Machine-learning estimates, not calculations

* monoclinic HfO2, single Cu interstitial with an interstitial Cu atom as its nearest neighbour: estimated HSE06 binding energy of the pair in charge state +4 -0.65 eV